This document contains no calculations or measurements, only machine-learned estimates of what each named method would give. Some random noise has been added.

Here the binding energy (neutral pair relative to its separate neutral parts, positive if bound) for the first-neighbour pair formed by Sb occupying one O site and the Al-on-In substitution in In2O3 is given by ML-estimated HSE06 as 0.3 eV.
For the complex binding energy (sum of the two neutral formation energies minus that of the neutral pair) of the Sc interstitial and Fe substituting for In side by side in InGaAs2, ML-estimated HSE06 yields 1.3 eV.
The ML-estimated HSE06 interstitial-to-cluster binding energy for an extra B atom between lattice sites added to the vacancy-dopant cluster NV in Ge (Fd-3m) (remark: all defects neutral) is 4.3 eV.
For the Mo_i defect at the interface between NbNi3 and Si(111) (remark: an idealized interface), we find the ML-estimated r2SCAN solute segregation energy (energy with the dopant at its preferred interface site less that with it in the semiconductor) to be -2.65 eV.
Checked the ML-estimated HSE06 binding energy (neutral pair relative to its separate neutral parts, positive if bound) for one Li atom in an interstitial position with the Ga_Sn substitutional defect as its nearest neighbour in SnO and got 1.5 eV.
ML-estimated HSE06 puts the binding energy for a single Fe atom replacing Si paired with one Fe atom in an interstitial position at nearest-neighbour distance in SiGe, ordered as zinc blende (the real alloy is random) (remark: all defects neutral) at 1.9 eV.
